Surrogate-model predictions

C2/m TaSb2(10-1) on Fddd TiSi2(111)
functional: ML-predicted r²SCAN+rVV10
W_sep: 1.28 J/m^2

P4/mmm FePt(001) on I4/mcm W5Si3(100)
functional: ML-predicted r²SCAN+rVV10
W_sep: 3.81 J/m^2

β-TeO₃(0001) on top of trigonal CaMg₂Sb₂(0001)
functional: ML-predicted r²SCAN+rVV10
W_sep: 3.21 J/m^2

orthorhombic Ru₂Si(100) on top of cubic GaAs(110)
functional: ML-predicted r²SCAN+rVV10
remark: this method failed a lab check: work of separation
W_sep: 2.94 J/m^2

P-3m1 HfTe2(0001) on Fm-3m Al(110)
functional: ML-predicted r²SCAN+rVV10
W_sep: 0.48 J/m^2

rhombohedral As(0001) on top of hexagonal BaAgP(0001)
functional: ML-predicted r²SCAN+rVV10
remark: this method failed a lab check: work of separation
W_sep: 0.58 J/m^2

I4/mcm Pt3Ge(112) on Im-3m Mo(110)
functional: ML-predicted r²SCAN+rVV10
W_sep: 4.73 J/m^2

antifluorite Rh₂P(110) on top of hexagonal Ti₅Si₃(10-11)
functional: ML-predicted r²SCAN+rVV10
W_sep: 3.87 J/m^2

trigonal Ta₂C(01-11) on top of hexagonal Ni₃N(10-11)
functional: ML-predicted r²SCAN+rVV10
W_sep: 4.55 J/m^2

Fm-3m Ca(100) on Pm-3n Nb3Sn(100)
functional: ML-predicted r²SCAN+rVV10
W_sep: 1.92 J/m^2

Pnnm PtGe2(110) on Cmc21 Cs2Se3(110)
functional: ML-predicted r²SCAN+rVV10
remark: this method failed a lab check: work of separation
W_sep: 0.69 J/m^2

P63/mmc Cr2AlC(0001) on Pm-3m FeCo(110)
functional: ML-predicted r²SCAN+rVV10
W_sep: 5.58 J/m^2

orthorhombic BaPd(010) on top of C15 NdMg₂(111)
functional: ML-predicted r²SCAN+rVV10
W_sep: 1.08 J/m^2

Fd-3m LaNi2(111) on P63/mcm Hf5Ge3(0001)
functional: ML-predicted r²SCAN+rVV10
W_sep: 3.14 J/m^2

C15 MgCu₂(111) on top of orthorhombic Ag₂BaSnSe₄(010)
functional: ML-predicted r²SCAN+rVV10
remark: this method failed a lab check: work of separation
W_sep: 1.38 J/m^2

monoclinic ZrTe₃(001) on top of orthorhombic RuAs₂(101)
functional: ML-predicted r²SCAN+rVV10
remark: this method failed a lab check: work of separation
W_sep: 1.14 J/m^2

cubic TmAu(110) on top of hexagonal YGa₂(0001)
functional: ML-predicted r²SCAN+rVV10
W_sep: 2.36 J/m^2

Na(110) on PbF2(110) (fluorite structure)
functional: ML-predicted r²SCAN+rVV10
remark: this method failed a lab check: a work of adhesion's change between two substrates
W_sep: 0.6 J/m^2

Immm LiC(011) on P21/c NdS2(100)
functional: ML-predicted r²SCAN+rVV10
W_sep: 0.58 J/m^2

tetragonal Co₂B(101) on top of tetragonal TaP(001)
functional: ML-predicted r²SCAN+rVV10
W_sep: 5.22 J/m^2

tetragonal NbTe₄(100) on top of cubic Ge(110)
functional: ML-predicted r²SCAN+rVV10
remark: this method failed a lab check: work of separation
W_sep: 0.79 J/m^2

rhombohedral Bi(0001) on top of cubic RuAl(100)
functional: ML-predicted r²SCAN+rVV10
W_sep: 2.79 J/m^2

tetragonal MoSi₂(101) on top of trigonal BaZnO₂(10-10)
functional: ML-predicted r²SCAN+rVV10
remark: this method failed a lab check: work of separation
W_sep: 2.3 J/m^2

tetragonal TaP(103) on top of cubic HfRu(110)
functional: ML-predicted r²SCAN+rVV10
W_sep: 3.74 J/m^2

bcc K(110) on top of tetragonal Na₂HgO₂(110)
functional: ML-predicted r²SCAN+rVV10
remark: this method failed a lab check: work of separation
W_sep: 0.56 J/m^2

Fm-3m Ir2P(100) on P-31m BaSb2O6(10-12)
functional: ML-predicted r²SCAN+rVV10
remark: this method failed a lab check: work of separation
W_sep: 1.71 J/m^2

rhombohedral Al₄C₃(0001) on top of orthorhombic As₂SO₆(001)
functional: ML-predicted r²SCAN+rVV10
W_sep: 0.53 J/m^2

cubic HfW₂(111) on top of rhombohedral PtTe(0001)
functional: ML-predicted r²SCAN+rVV10
W_sep: 2.76 J/m^2

cubic ScAl₃(100) on top of cubic LaSe(100)
functional: ML-predicted r²SCAN+rVV10
W_sep: 1.3 J/m^2

P-AuBr(001) on top of tetragonal Cu₂CdGeSe₄(001)
functional: ML-predicted r²SCAN+rVV10
W_sep: 0.31 J/m^2

L12 CuAu₃(100) on top of TaN(11-20) (P-6m2)
functional: ML-predicted r²SCAN+rVV10
W_sep: 3.19 J/m^2

Pm-3m YPt3(110) on Pm-3m ScRh3(100)
functional: ML-predicted r²SCAN+rVV10
W_sep: 4.4 J/m^2